Neural-network predictions (not calculations)

According to ML-r2SCAN+U, ScTiVO4 (P4322) has a me* of 5.0 m_e.